# A fitted model's guesses for possibly hypothetical materials (not first-principles results)

With ML-r²SCAN+rVV10, we obtain for Im-3m Mo(111) on P31c Si3N4(10-10) an interfacial dipole shift of -0.79 eV. With ML-r²SCAN+rVV10, we obtain for orthorhombic Si2N2O(110) on enargite-type Cu3PSe4(110) an interfacial dipole shift of 0.70 eV. With ML-r²SCAN+rVV10, we obtain for tetragonal Ba3SiO5(112) on tetragonal CuGaSe2(110) an interfacial dipole shift of -2.52 eV. Calculations on cubic Ar(100) on tetragonal AgGaS2(110) with ML-r²SCAN+rVV10 yield an interfacial dipole shift of -0.12 eV. Calculations on orthorhombic Pd3Te2(010) on cubic YNiBi(110) with ML-r²SCAN+rVV10 yield an interfacial dipole shift of 1.24 eV. With ML-r²SCAN+rVV10, we obtain for hexagonal Hf5Si3(10-10) on SiC(110) (F-43m) an interfacial dipole shift of -1.21 eV. With ML-r²SCAN+rVV10, we obtain for cubic TiRu(100) on orthorhombic Sb2S3(100) an interfacial dipole shift of -0.88 eV. Calculations on hexagonal HfB2(11-20) on TiO2(100) (P4_2/mnm) with ML-r²SCAN+rVV10 yield an interfacial dipole shift of -1.15 eV. With ML-r²SCAN+rVV10, we obtain for F-43m AlAs(110) on Pnma CaSnO3(010) an interfacial dipole shift of 0.99 eV. With ML-r²SCAN+rVV10, we obtain for AlB2-type YSi2(11-20) on cubic CdTe(110) an interfacial dipole shift of -0.63 eV. Calculations on hexagonal Ru(10-10) on SiO2(100) (P4_12_12) with ML-r²SCAN+rVV10 yield an interfacial dipole shift of -1.73 eV. With ML-r²SCAN+rVV10, we obtain for orthorhombic YF3(010) on monoclinic As2Te3(001), lattice match 2 an interfacial dipole shift of 0.20 eV. With ML-r²SCAN+rVV10, we obtain for P63/mmc Tc(0001) on Pmmm KAuO2(001) an interfacial dipole shift of 2.59 eV. With ML-r²SCAN+rVV10, we obtain for tetragonal TiH2(101) on tetragonal SnO2(110) an interfacial dipole shift of -1.75 eV. With ML-r²SCAN+rVV10, we obtain for half-Heusler DyNiSb(110) on orthorhombic Ca2Si(001) an interfacial dipole shift of 1.08 eV. With ML-r²SCAN+rVV10, we obtain for rhombohedral Sb2Te2Se(0001) on tetragonal AlInP2(100) [zincblende (110)] an interfacial dipole shift of -0.50 eV. With ML-r²SCAN+rVV10, we obtain for cubic Mg3NF3(100) on cubic MgSe2(100) an interfacial dipole shift of -1.41 eV. With ML-r²SCAN+rVV10, we obtain for Imma MgB7(011) on Cmc21 Si2N2O(110) an interfacial dipole shift of 0.19 eV. With ML-r²SCAN+rVV10, we obtain for cubic NaBr(100) on cubic Li3Sb(100) an interfacial dipole shift of -0.51 eV. Calculations on monoclinic Ta2O5(100) on cubic BeS(100), lattice match 2 with ML-r²SCAN+rVV10 yield an interfacial dipole shift of -0.93 eV. With ML-r²SCAN+rVV10, we obtain for cubic RbCl(100) on tetragonal Sr3SiO5(101) an interfacial dipole shift of -0.76 eV. Calculations on tetragonal TaP(001) on rhombohedral PrAlO3(01-12) with ML-r²SCAN+rVV10 yield an interfacial dipole shift of 2.55 eV. With ML-r²SCAN+rVV10, we obtain for tetragonal LaCuOSe(100) on orthorhombic Ge2ON2(110) an interfacial dipole shift of -1.55 eV. Calculations on cubic BaF2(111) on monoclinic V2O5(001) with ML-r²SCAN+rVV10 yield an interfacial dipole shift of -0.27 eV.